Estimated by a model fitted to DFT

surrogate r2SCAN+rVV10 run on FePd(001) deposited on HfSe₃(001) (remark: this method failed a lab check: work of separation) finished: work of separation per unit area = 1.89 J m-2
surrogate r2SCAN+rVV10 run on W(110)/WB(110) (α-MoB structure) interface (remark: this method has passed no lab check, and failed one on pairs that react) finished: interface separation energy = 4.96 J m-2
surrogate r2SCAN+rVV10 run on Ag₂ZnSiS₄(010) deposited on GdNbO₄(221̄) finished: work of separation per unit area = 0.96 J m-2
surrogate r2SCAN+rVV10 run on TaGe₂(101̄0) deposited on CuAu(001) finished: work of separation per unit area = 3.22 J m-2
surrogate r2SCAN+rVV10 run on LuNiSb(100) deposited on MgCl₂(0001) finished: work of separation per unit area = 0.4 J m-2
surrogate r2SCAN+rVV10 run on SnS₂(0001) deposited on MoO₃(100) finished: work of separation per unit area = 0.15 J m-2
surrogate r2SCAN+rVV10 run on Sn(100) deposited on BaMg₂P₂(101̄1) (remark: this method failed a lab check: work of separation) finished: work of separation per unit area = 0.69 J m-2
surrogate r2SCAN+rVV10 run on Pd(100) deposited on TiSe(101̄0) finished: work of separation per unit area = 2.67 J m-2
surrogate r2SCAN+rVV10 run on Sr(101̄0) deposited on t-ZrO₂(101) (remark: this method failed a lab check: work of separation) finished: work of separation per unit area = 0.86 J m-2
surrogate r2SCAN+rVV10 run on cubic TaN(100) deposited on hexagonal MoS₂(0001) (remark: this method failed a lab check: work of separation) finished: work of separation per unit area = 1.1 J m-2
surrogate r2SCAN+rVV10 run on NiAl(110) deposited on Nb₃B₄(001) finished: work of separation per unit area = 3.78 J m-2
surrogate r2SCAN+rVV10 run on Ta₂B(101) deposited on NbAs(103) finished: work of separation per unit area = 3.45 J m-2
surrogate r2SCAN+rVV10 run on P63/mmc Zr3Al3C5(0001) on Pm-3m Ni3Si(100) finished: work of separation per unit area = 3.85 J m-2
surrogate r2SCAN+rVV10 run on ScNbO₄(010) deposited on AlF₃(011̄2) finished: work of separation per unit area = 0.86 J m-2
surrogate r2SCAN+rVV10 run on Ni₃P(110) deposited on Ba₅Sb₄(100) (remark: this method failed a lab check: work of separation) finished: work of separation per unit area = 1.61 J m-2
surrogate r2SCAN+rVV10 run on Ni₃P(100) deposited on Rb₂ZnCl₄(010) (remark: this method failed a lab check: work of separation) finished: work of separation per unit area = 0.55 J m-2
surrogate r2SCAN+rVV10 run on NbGa₃(112) deposited on Y₃Ge₅(010) finished: work of separation per unit area = 1.93 J m-2
surrogate r2SCAN+rVV10 run on CuGaS₂(101) deposited on Ca₃WO₆(001) finished: work of separation per unit area = 1.17 J m-2
surrogate r2SCAN+rVV10 run on CaAgP(101̄0) deposited on Rb₂PtCl₆(111) finished: work of separation per unit area = 0.96 J m-2
surrogate r2SCAN+rVV10 run on Fm-3m YN(100) on Fm-3m LiCl(100) finished: work of separation per unit area = 1.01 J m-2
surrogate r2SCAN+rVV10 run on KNbO₃(010) deposited on Se(101̄0) finished: work of separation per unit area = 0.29 J m-2
surrogate r2SCAN+rVV10 run on PtSi(100) deposited on Zn(0001) finished: work of separation per unit area = 1.97 J m-2
surrogate r2SCAN+rVV10 run on Mo₃Si(110) deposited on Pb₃O₄(100) (remark: this method failed a lab check: work of separation) finished: work of separation per unit area = 3.21 J m-2
surrogate r2SCAN+rVV10 run on Pa(110) deposited on NbP(001) finished: work of separation per unit area = 4.35 J m-2
surrogate r2SCAN+rVV10 run on Pm-3m HoTl(110) on Cmmm CdUO4(010) (remark: this method failed a lab check: work of separation) finished: work of separation per unit area = 2.52 J m-2
surrogate r2SCAN+rVV10 run on Co₂MnGe(100) deposited on Ta₂B(101) finished: work of separation per unit area = 5.4 J m-2
surrogate r2SCAN+rVV10 run on PaIr₃(100) deposited on La₂O₂S(011̄1) (remark: this method failed a lab check: work of separation) finished: work of separation per unit area = 1.88 J m-2
surrogate r2SCAN+rVV10 run on Mo(100) deposited on CuAl₂(211) finished: work of separation per unit area = 4.15 J m-2
surrogate r2SCAN+rVV10 run on ZnTe(110) deposited on KDyS₂(101̄4) finished: work of separation per unit area = 0.39 J m-2
surrogate r2SCAN+rVV10 run on HoHg(110) deposited on TiAl₃(112) finished: work of separation per unit area = 2.36 J m-2
surrogate r2SCAN+rVV10 run on ZnIn₂Se₄(100) deposited on InP(100) finished: work of separation per unit area = 1.77 J m-2
surrogate r2SCAN+rVV10 run on NbP(101) deposited on SrCO₃(001) (remark: this method failed a lab check: work of separation) finished: work of separation per unit area = 0.81 J m-2